{"formula": "PdLa2O4", "sg": "P21/c, monoclinic", "xc": "ML-r2SCAN+U and HSE06", "static dielectric constant": 20.6}
{"formula": "β-(Al0.625Ga0.375)2O3/β-(Al0.375Ga0.625)2O3 interface grown on β-Al0.25Ga1.75O3(−201)", "xc": "an ML model of a dielectric-dependent hybrid with spin–orbit coupling", "remark": "this method failed a lab check", "electron barrier from the first layer into the second [eV]": -0.46}